Estimated by a model fitted to DFT

Fddd TiGe2(010) on P-3m1 SnSe2(0001); surrogate r2SCAN+rVV10 (remark: this method failed a lab check: work of separation); interface separation energy 1.2 J m-2
hexagonal Co(0001) on top of cubic Fe(100); surrogate r2SCAN+rVV10; interface separation energy 4.65 J m-2
tetragonal Ti<sub>5</sub>Si<sub>4</sub>(101) on top of orthorhombic VB(010); surrogate r2SCAN+rVV10; interface separation energy 4.83 J m-2
P42/mnm MoO2(101) on R-3m Y2C(0001); surrogate r2SCAN+rVV10; interface separation energy 3.4 J m-2
P63/mmc Ti3AlC2(0001) on C2/m NbAs2(10-1); surrogate r2SCAN+rVV10; interface separation energy 3.36 J m-2
α-Ti<sub>3</sub>SiC<sub>2</sub>(0001) on top of orthorhombic AgCu<sub>2</sub>PS<sub>4</sub>(010); surrogate r2SCAN+rVV10 (remark: this method failed a lab check: work of separation); interface separation energy 3.22 J m-2
tetragonal NbAs(001) on top of tetragonal WSi<sub>2</sub>(001); surrogate r2SCAN+rVV10; interface separation energy 4.49 J m-2
TaN(10-10) [P-62m] on top of cubic LuRh<sub>2</sub>(111); surrogate r2SCAN+rVV10; interface separation energy 4.19 J m-2
fluorite-type PtIn<sub>2</sub>(111) on top of fcc Co(111); surrogate r2SCAN+rVV10; interface separation energy 2.08 J m-2
MAX-phase Zr<sub>2</sub>InN(10-10) on top of orthorhombic Ag<sub>3</sub>AsS<sub>4</sub>(010); surrogate r2SCAN+rVV10 (remark: this method failed a lab check: work of separation); interface separation energy 1.88 J m-2
monoclinic Nb<sub>2</sub>Se(100) on top of monoclinic Nb<sub>6</sub>C<sub>5</sub>(11-1); surrogate r2SCAN+rVV10; interface separation energy 2.46 J m-2
cubic LuMg(110) on top of tetragonal ZrAl<sub>3</sub>(001); surrogate r2SCAN+rVV10; interface separation energy 2.61 J m-2
R-3m RbNdSe2(0001) on P-3m1 ZrS2(0001); surrogate r2SCAN+rVV10; interface separation energy 0.42 J m-2
ε-ZnO<sub>2</sub>H<sub>2</sub>(001) on top of monoclinic ZnSiO<sub>3</sub>(100); surrogate r2SCAN+rVV10; interface separation energy 1.49 J m-2
Fm-3m KI(100) on P3121 GaAsO4(01-12); surrogate r2SCAN+rVV10; interface separation energy 0.35 J m-2
hexagonal LaGa<sub>2</sub>(0001) on top of orthorhombic KAs(010); surrogate r2SCAN+rVV10 (remark: this method failed a lab check: work of separation); interface separation energy 0.61 J m-2
Fm-3m ErSb(100) on Pna21 BeSiN2(010); surrogate r2SCAN+rVV10 (remark: this method failed a lab check: work of separation); interface separation energy 1.14 J m-2
trigonal Ta<sub>2</sub>C(0001) on top of rhombohedral RbTmS<sub>2</sub>(0001); surrogate r2SCAN+rVV10 (remark: this method failed a lab check: work of separation); interface separation energy 0.4 J m-2
monoclinic Pt<sub>3</sub>Si(110) on top of tetragonal V<sub>5</sub>Si<sub>3</sub>(101); surrogate r2SCAN+rVV10; interface separation energy 4.17 J m-2
Pm-3m KZnF3(110) on Pna21 BeSiN2(010); surrogate r2SCAN+rVV10; interface separation energy 2.11 J m-2
brownmillerite Ba<sub>2</sub>In<sub>2</sub>O<sub>5</sub>(100) on top of orthorhombic BaCeO<sub>3</sub>(001); surrogate r2SCAN+rVV10; interface separation energy 1.97 J m-2
tetragonal CdAs<sub>2</sub>(110) on top of tetragonal SnO<sub>2</sub>(100); surrogate r2SCAN+rVV10; interface separation energy 0.81 J m-2
B2 YAg(110) on top of tetragonal MgF<sub>2</sub>(110); surrogate r2SCAN+rVV10 (remark: this method failed a lab check: work of separation); interface separation energy 0.93 J m-2
fcc Au(111) on top of tetragonal GeO<sub>2</sub>(101); surrogate r2SCAN+rVV10 (remark: this method failed a lab check: work of separation); interface separation energy 0.74 J m-2
R-3m RbLuS2(0001) on Fmmm Cs2P3(111); surrogate r2SCAN+rVV10; interface separation energy 0.32 J m-2
monoclinic Pt<sub>3</sub>Si(110) on top of orthorhombic Mo<sub>2</sub>C(010); surrogate r2SCAN+rVV10; interface separation energy 4.29 J m-2
tetragonal CuGaTe<sub>2</sub>(110) on top of cubic Ag<sub>2</sub>O(110); surrogate r2SCAN+rVV10; interface separation energy 0.88 J m-2
tetragonal MoO<sub>2</sub>(001) on top of cubic TbHg(100); surrogate r2SCAN+rVV10; interface separation energy 3.76 J m-2
Pnma TiSi(210) on Cmcm CsCuO(100); surrogate r2SCAN+rVV10 (remark: this method failed a lab check: work of separation); interface separation energy 1.48 J m-2
hexagonal YCu<sub>5</sub>(10-10) on top of rhombohedral GaF<sub>3</sub>(0001); surrogate r2SCAN+rVV10 (remark: this method failed a lab check: work of separation); interface separation energy 2.75 J m-2
cubic PtSn<sub>2</sub>(110) on top of tetragonal ZnGeAs<sub>2</sub>(110); surrogate r2SCAN+rVV10 (remark: this method failed a lab check: work of separation); interface separation energy 0.95 J m-2
hexagonal Ta<sub>3</sub>AlC<sub>2</sub>(0001) on top of WC-type MoP(0001); surrogate r2SCAN+rVV10; interface separation energy 6.34 J m-2